Surrogate-model predictions

At the surrogate HSE06 level, a single In atom replacing Si paired with Be at a site normally held by Si at nearest-neighbour distance in diamond cubic Si shows a binding energy for E_F pinned at the valence band's top of 1.01 eV.